Values estimated by a neural network (not calculations)

Crystal & Space group & System & Method & Remark & Result \\
\hline
SnPd$_{2}$Sb & P$\bar{6}$m2 & - & ML-r2SCAN+rVV10 & - & formation energy -0.48 eV per atom \\
Cs3KCl4 & Cmmm & Cl vacancy & ML-r2SCAN+rVV10 with HSE06 band edges & further charges may be stable & transition level above valence band (0/-1) 5.86 eV \\
Ga (010)/BaWO$_{4}$ (101) & - & - & ML-r2SCAN+rVV10 with HSE06 band edges & - & electron barrier 2.83 eV \\
ZnTlKSiTe$_{4}$ & C2/c & (10$\bar{1}$) face & ML-r²SCAN & - & surface energy 0.14 J/m² \\
amorphous Ca2Er2O5 on 4H-SiC & - & - & ML-r2SCAN with hybrid band edges & a learned potential made the glass; this method failed a lab check; 4f levels left out & electron barrier -0.39 eV \\
InSmSb$_{2}$ & C222$_{1}$ & - & ML-r²SCAN & - & phonon-limited resistivity at 300 K 36.6 μΩ cm \\
Au(111) on Sb2O3(100) (valentinite structure) & - & - & ML-r2SCAN+rVV10 & this method failed a lab check & work of separation 0.46 J/m² \\
VPd2 on 4H-SiC(000-1) & - & - & ML-r2SCAN with HSE06 band edges & this method failed a lab check & electron barrier 1.17 eV \\
InSe (0001) (P6$_{3}$/mmc) deposited on orthorhombic MoO$_{3}$ (100) & - & - & ML-r2SCAN+rVV10 with HSE06 band edges & - & valence offset (film less substrate) 2.96 eV \\
TaPdBO$_{6}$ & Pna2$_{1}$ & O-site P (PO) & ML-HSE06 & further charges may be stable & transition level above valence band (0/-1) 2.07 eV \\
melt-quenched amorphous S$_{26}$Si$_{55}$Te$_{19}$ & - & - & an ML model of a learned potential & - & density 3.01 g/cm³ \\
MgBa$_{4}$Cl$_{10}$ & P4/mmm & - & ML-r2SCAN+rVV10 & - & estimated band gap 5.27 eV \\
hexagonal C (0001)/cubic YPt$_{3}$ (111) interface & - & - & ML-r2SCAN+rVV10 & this method failed a lab check & work of separation 0.66 J/m² \\
SnTi$_{3}$Y$_{4}$O$_{14}$ & C2/m & - & ML-r²SCAN & - & estimated band gap 3.36 eV \\
Sn$_{4}$Rh$_{3}$ & R$\bar{3}$m & - & ML-r²SCAN & - & estimated band gap 0.00 eV \\
LuY3O6 & Cc & - & ML-r²SCAN & - & electronic permittivity 3.84 \\